Q: What does ML-r2SCAN+rVV10 give for K₂BaSr₄Pb₂S₈ in P1, No. 1?
A: The electron band mass is 0.53 m0.

Q: What does ML-r²SCAN give for Ag₂BeF₆ in P-42m, No. 111?
A: The electron band mass is 6.0 m0.

Task: estimate the ML-r²SCAN result for Ac(CN₂)Br in P2₁/m, No. 11.
Answer: electron band mass 1.15 m0

Task: estimate the ML-r²SCAN result for AgPdGaO₄ in Imma, No. 74.
Answer: electron band mass 0.60 m0

Q: What does ML-r²SCAN give for BaSrAmNbO₆ in P2₁/m, No. 11?
A: The electron band mass is 4.2 m0.

Q: What does ML-r2SCAN+rVV10 give for C10H16ClBrO4 in P21/m?
A: The electron band mass is 6.8 m0.

Q: What does ML-r²SCAN give for Ca₃EuN₂Br₂ in Pm, No. 6?
A: The electron band mass is 0.64 m0.

Task: estimate the ML-r²SCAN result for FrBi(SeO₄)₂ in R-3, No. 148.
Answer: electron band mass 0.66 m0

Q: What does ML-r2SCAN+rVV10 give for Cs4OF2 in Pbam?
A: The electron band mass is 0.46 m0.

Q: What does ML-r2SCAN+U+rVV10 give for Cs₃Mn₂Cl₇ in I4/mmm, No. 139?
A: The electron band mass is 1.27 m0.

Task: estimate the ML-r2SCAN+rVV10 result for Fr₃TaSn₄Te₄Se₆ in I-43m, No. 217.
Answer: electron band mass 0.88 m0

Q: What does ML-r2SCAN+U give for MgGaRhO₄ in Cmcm, No. 63?
A: The electron band mass is 0.58 m0.

Task: estimate the ML-r²SCAN result for Ca₂P₆O₁₇ in P2₁/c, No. 14.
Answer: electron band mass 0.57 m0

Task: estimate the ML-r²SCAN result for Ca₃MgO₄ in P4/mmm, No. 123.
Answer: electron band mass 0.60 m0

Task: estimate the ML-r2SCAN+rVV10 result for AgCaSbBr6 in P312.
Answer: electron band mass 0.71 m0

Q: What does ML-r²SCAN give for ordered Ba₀.₅Sr₀.₅ScF₅ in Cc, No. 9?
A: The electron band mass is 21.8 m0.

Q: What does ML-r2SCAN+rVV10 give for C7H11BiN10O6 in I212121?
A: The electron band mass is 10.3 m0.

Task: estimate the ML-r²SCAN result for ordered GeSiI₀.₅Br₀.₅ in P3m1, No. 156.
Answer: electron band mass 0.272 m0

Task: estimate the ML-r²SCAN result for CaBiSO2 in R3.
Answer: electron band mass 1.02 m0

Q: What does ML-r2SCAN+U give for PbO(OAg) in P2₁/c, No. 14?
A: The electron band mass is 1.17 m0.

Q: What does ML-r²SCAN give for Ra2AmNbO6 in Fm-3m?
A: The electron band mass is 3.4 m0.

Q: What does ML-r²SCAN give for CsCaAsO₄ in P2₁/m, No. 11?
A: The electron band mass is 0.50 m0.

Task: estimate the ML-r2SCAN+rVV10 result for C₂₄H₁₈N₆O₂ in P-1, No. 2.
Answer: electron band mass 5.8 m0

Task: estimate the ML-r2SCAN+rVV10 result for C₁₈H₂₂Sc₂O₄ in P-1, No. 2.
Answer: electron band mass 6.9 m0

Task: estimate the ML-r²SCAN result for RaBiZnRuO₆ in Cm, No. 8.
Answer: electron band mass 4.3 m0

Task: estimate the ML-r2SCAN+rVV10 result for Na4MgSi2Te6 in C2.
Answer: electron band mass 0.62 m0

Task: estimate the ML-r2SCAN+rVV10 result for Cr(O2)F4 in P-1.
Answer: electron band mass 8.1 m0

Q: What does ML-r2SCAN+U give for K₃FeY₂O₆ in P-3m1, No. 164?
A: The electron band mass is 11.5 m0.

Task: estimate the ML-r2SCAN+rVV10 result for P₂TeS₆ in R3, No. 146.
Answer: electron band mass 2.21 m0

Q: What does ML-r2SCAN+U+rVV10 give for HgMn₄Br₈ in R-3m, No. 166?
A: The electron band mass is 2.08 m0.

Q: What does ML-r²SCAN give for Na₂YInS₄ in P2/m, No. 10?
A: The electron band mass is 0.46 m0.

Q: What does ML-r²SCAN give for Cs₂CuAuO₄ in Amm2, No. 38?
A: The electron band mass is 2.77 m0.